Sr$_{6}$Pr$_{5}$MgCo$_{5}$Pt$_{4}$ in Cm, No. 8 was studied in ML-r2SCAN, where its resistivity times mean free path along worst axis equals 81 ×10⁻¹⁶ Ω m². Within ML-r2SCAN, CaSiB$_{3}$W$_{4}$ in P3m1, No. 156 is found to have a resistivity times mean free path along worst axis of 42.7 ×10⁻¹⁶ Ω m².